# Learned estimates of DFT results (not simulated directly)

film of tetragonal ZrSiSe (001) on tetragonal CsAgO (110) / ML-r2SCAN+rVV10 with HSE06 band edges (remark: this method failed a lab check) / electron barrier 1.88 eV
BaLa3Mg4 (Pmmm, #47) / ML-DFT-r2SCAN / formation energy -0.07 eV/atom
LaAlSi2S6 (R3, #146), (S_La + La_S) defect complex, charge: 0 / ML-DFT-r2SCAN / energy to exchange two nearby atoms 4.85 eV
Pd (Fm-3m), dilute Nb solute / ML-DFT-r2SCAN / heat of solution from its element -2.61 eV
Ba2OSe (Pnma) / ML-DFT-HSE06 / predicted band gap 3.06 eV
NbNi3 on ZnTe(110) / ML-DFT-r2SCAN / interface energy 1.18 J/m²
Gd2Al5Si5Pd3 (P4/mmm, #123) / ML-DFT-r2SCAN / formation energy -0.60 eV/atom
P21/c SrNb2O6(101) on Cmcm Ta3N5(110) / ML-r2SCAN+rVV10 with HSE06 band edges / valence offset (film less substrate) -2.30 eV
Ag2TeO2 (P21), (112) surface / ML-r2SCAN+rVV10 / work function 4.85 eV
CsNa2AuO2 (Pnnm, #58) / ML-r2SCANh / electronic permittivity 3.36
Fr2PbBr2Cl2 (I4/mmm, #139) / ML-r2SCAN+rVV10 / hole mass 0.42 m_e
Ba2B2O5 (P-1, #2), at 300 K / ML-DFT-r2SCAN / isotopically pure lattice thermal conductivity 1.33 W/(m K)